# Neural-network predictions for possibly hypothetical materials (not simulated directly)

crystal  space group  method  plasma frequency [eV]
PtGe7Te16  #82  ML-r²SCAN+rVV10  1.31